Learned estimates of DFT results for possibly hypothetical materials.

Ge0.64La0.31Ta0.05O1.314N0.371 glass | an ML model of a learned potential | density ρ 5.1 g/cm3
55.4SrO–35.9PbO–8.7Al2O3 glass (mol%) | an ML model of a learned potential | density ρ 4.5 g/cm3
amorphous Ge45Sb17Te30Se8 | an ML model of a learned potential | density ρ 5.4 g/cm3
68.4SiO2–24.3Ta2O5–7.2Y2O3 glass (mol%) | an ML model of a learned potential | density ρ 4.4 g/cm3
Al12As10Se78 glass | an ML model of a learned potential | density ρ 4.0 g/cm3
amorphous Si40Ta39Sr21 oxynitride with 22% N | an ML model of a learned potential | density ρ 5.2 g/cm3
Si0.63Y0.37O0.946N0.58 glass | an ML model of a learned potential | density ρ 3.8 g/cm3
Si0.73Y0.27O1.093N0.514 glass | an ML model of a learned potential | density ρ 3.4 g/cm3
Sr0.6Si0.34La0.06O0.773N0.398 glass | an ML model of a learned potential | density ρ 4.1 g/cm3
amorphous Ga18Te76Se6 | an ML model of a learned potential | density ρ 5.5 g/cm3
amorphous Sb8Se92 | an ML model of a learned potential | density ρ 4.3 g/cm3
amorphous La70As24Al6 oxynitride with 6% N | an ML model of a learned potential | density ρ 5.6 g/cm3
amorphous Ge42Si15Se33Te10 | an ML model of a learned potential | density ρ 4.4 g/cm3
amorphous Sb56Ta44 oxynitride with 34% N | an ML model of a learned potential | density ρ 6.1 g/cm3
76.5GeO2–23.5Al2O3 glass (mol%) | an ML model of a learned potential | density ρ 3.2 g/cm3
Ge26Si17Te31S26 glass | an ML model of a learned potential | density ρ 3.8 g/cm3
amorphous Mg57Si33Ti10 oxide | an ML model of a learned potential | density ρ 2.9 g/cm3
64.9SiO2–23Sc2O3–12.2Al2O3 glass (mol%) | an ML model of a learned potential | density ρ 2.8 g/cm3
Al0.65Si0.35O1.324N0.234 glass | an ML model of a learned potential | density ρ 2.8 g/cm3
Ge0.6Hf0.4O1.66N0.226 glass | an ML model of a learned potential | density ρ 4.8 g/cm3
56.1SiO2–28.1Y2O3–15.8La2O3 glass (mol%) | an ML model of a learned potential | density ρ 4.5 g/cm3
Sb17As83 glass | an ML model of a learned potential | density ρ 5.0 g/cm3
amorphous As19S81 | an ML model of a learned potential | density ρ 2.4 g/cm3
80GeO2–20TiO2 glass (mol%) | an ML model of a learned potential | density ρ 3.3 g/cm3
87.6SiO2–10.1La2O3–2.2Sc2O3 glass (mol%) | an ML model of a learned potential | density ρ 3.0 g/cm3
Si47Sb10Ga6Se37 glass | an ML model of a learned potential | density ρ 3.9 g/cm3
amorphous Si42Y36Ta18Sr4 oxide | an ML model of a learned potential | density ρ 4.6 g/cm3
Sb14Si6Se80 glass | an ML model of a learned potential | density ρ 4.4 g/cm3
85.1SiO2–8Al2O3–6.9La2O3 glass (mol%) | an ML model of a learned potential | density ρ 2.8 g/cm3
amorphous Si64Sr27Ti9 oxide | an ML model of a learned potential | density ρ 3.0 g/cm3
85.1SiO2–12.6Y2O3–2.3Sc2O3 glass (mol%) | an ML model of a learned potential | density ρ 2.9 g/cm3
Sb23Si11Se38Ga28 glass | an ML model of a learned potential | density ρ 4.8 g/cm3